Properties predicted by machine learning (not simulated directly)

ML-r2SCAN meta-GGA predicts that SrRhGa₁₁ (space group C2/m) has a plasma frequency ω_p of 5.34 eV.

ML-r2SCAN meta-GGA predicts that Mg3NpAl2GeO11 (space group P-421m) (at 300 K) has a lattice thermal conductivity without isotope scattering of 9.4 W/m-K.